Surrogate-model predictions

F-43m AlAs(100) on P-3m1 BaMg2Sb2(0001) was studied in ML-estimated r2SCAN+rVV10, where its ideal work of separation equals 1.09 J m⁻².
the NiSi(011) (Pnma)/Pt₂Si₃(0001) (P6₃/mmc) interface was studied in ML-estimated r2SCAN+rVV10, where its ideal work of separation equals 2.59 J m⁻².
the Cr(110) (Im-3m)/Ti(0001) (P6₃/mmc) interface was studied in ML-estimated r2SCAN+rVV10, where its ideal work of separation equals 4.12 J m⁻².
the Sr₂Ru₃O₁₀(100) (C2/m)/NiGe(011) (Pnma) interface was studied in ML-estimated r2SCAN+rVV10, where its ideal work of separation equals 1.82 J m⁻².
Within ML-estimated r2SCAN+rVV10, the InGaAs₂(001) (P-4m2) [zincblende (100)]/Cu₂ZnGeSe₄(001) (I-42m) interface is found to have an ideal work of separation of 1.02 J m⁻².
Pm-3m LaMg(100) on Fm-3m LiF(100) was studied in ML-estimated r2SCAN+rVV10 (remark: this method failed a lab check: work of separation), where its ideal work of separation equals 0.37 J m⁻².
the Sb(0001) (R-3m)/BaO(100) (Fm-3m) interface was studied in ML-estimated r2SCAN+rVV10 (remark: this method failed a lab check: work of separation), where its ideal work of separation equals 0.36 J m⁻².
the HgIn(11-20) (R-3m)/NiSi(111) (Pnma) interface was studied in ML-estimated r2SCAN+rVV10, where its ideal work of separation equals 2.2 J m⁻².
the Nb₅Se₄(100) (I4/m)/AlAs(110) (F-43m) interface was studied in ML-estimated r2SCAN+rVV10 (remark: this method failed a lab check: work of separation), where its ideal work of separation equals 0.38 J m⁻².
Within ML-estimated r2SCAN+rVV10, the Ag(111) (Fm-3m)/ZrPtGe(101) (Pnma) interface is found to have an ideal work of separation of 2.19 J m⁻².
Within ML-estimated r2SCAN+rVV10, the ThOTe(001) (P4/nmm)/TlInTe₂(110) (I4/mcm) interface is found to have an ideal work of separation of 0.28 J m⁻².
Within ML-estimated r2SCAN+rVV10, the MnGa(001) (P4/mmm)/Zr₅Si₃(10-10) (P6₃/mcm) interface is found to have an ideal work of separation of 3.79 J m⁻².
the Bi₂Te₂S(0001) (R-3m)/HfO₂(010) (Pbca) interface was studied in ML-estimated r2SCAN+rVV10, where its ideal work of separation equals 0.38 J m⁻².
Pnma SrHfO3(010) on Fm-3m SrO(100) was studied in ML-estimated r2SCAN+rVV10, where its ideal work of separation equals 1.16 J m⁻².
Within ML-estimated r2SCAN+rVV10, I4/mmm Sr3Ti2O7(001) on F-43m AlSb(100) is found to have an ideal work of separation of 1.11 J m⁻².
the MgB₂(0001) (P6/mmm)/Li(110) (Im-3m) interface was studied in ML-estimated r2SCAN+rVV10, where its ideal work of separation equals 3.83 J m⁻².
the Nb₃Ge(100) (Pm-3n)/WO₃(001) (P4/nmm) interface was studied in ML-estimated r2SCAN+rVV10 (remark: this method failed a lab check: work of separation), where its ideal work of separation equals 2.88 J m⁻².
the TiRe(100) (Pm-3m)/TiO₂(100) (P4₂/mnm) interface was studied in ML-estimated r2SCAN+rVV10 (remark: this method failed a lab check: work of separation), where its ideal work of separation equals 2.5 J m⁻².
the GdAlO₃(110) (Pnma)/BaCO₃(100) (Pnma) interface was studied in ML-estimated r2SCAN+rVV10, where its ideal work of separation equals 1.39 J m⁻².
the TmMg(100) (Pm-3m)/LaRu₂(110) (Fd-3m) interface was studied in ML-estimated r2SCAN+rVV10, where its ideal work of separation equals 3.52 J m⁻².
Within ML-estimated r2SCAN+rVV10, the YGe₃(010) (Cmcm)/Y₃Ge₅(001) (Fdd2) interface is found to have an ideal work of separation of 2.02 J m⁻².
the W(110) (Im-3m)/CrB(021) (Cmcm) interface was studied in ML-estimated r2SCAN+rVV10, where its ideal work of separation equals 6.19 J m⁻².
Within ML-estimated r2SCAN+rVV10, the MgBr₂(0001) (P-3m1)/Li₂O(111) (Fm-3m) interface is found to have an ideal work of separation of 0.21 J m⁻².
Within ML-estimated r2SCAN+rVV10, P42/mnm IrO2(101) on Im-3m Cr(110) is found to have an ideal work of separation of 5.11 J m⁻².